Surrogate-model predictions for possibly hypothetical materials (not simulated directly).

When the (102) surface plane of CuGdOTe in No. 129 is calculated with ML-r2SCAN+rVV10, the VBM depth below vacuum is 3.82 eV.

We ran ML-r2SCAN+rVV10 on the (010) surface plane of SnHgLi2Te4 in No. 31 and found that its VBM depth below vacuum is 5.43 eV.

We ran ML-r2SCAN+D4 on the (10-2) surface of V2O5 in P21/m and found that its VBM depth below vacuum is 8.83 eV.

We ran ML-r2SCAN on the (11-20) surface plane of Ta3BiAg3Na9O16 in No. 160 and found that its VBM depth below vacuum is 3.51 eV.

When the (0001) surface plane of TiMgO3 in No. 148 is calculated with ML-r2SCAN+rVV10, the VBM depth below vacuum is 6.01 eV.

When the (110) surface of ZrSb2O7 in C2/c is calculated with ML-r2SCAN, the VBM depth below vacuum is 7.71 eV.

When the (100) surface of HAlO2 in C2 is calculated with ML-r2SCAN, the VBM depth below vacuum is 7.05 eV.

When the (10-14) surface plane of AlLiO2 in No. 166 is calculated with ML-r2SCAN, the VBM depth below vacuum is 6.14 eV.